Machine-learning estimates, not calculations

With ML-predicted HSE06, we obtain for the V_Hf-Fe_i complex in monoclinic HfO2 a fixed-charge binding energy for v_Hf(0) + Fe_i(+3) → v_Hf–Fe_i(+3) of 2.56 eV.